ML-HSE06 hybrid DFT predicts that Mn4Si5Mo6O30 in I-4, No. 82 has a reflectance below the gap of 0.123. ML-r2SCAN+U predicts that CrAlBi2O6 in R3, No. 146 has an electron mass (in the ab plane) of 0.57 m_e.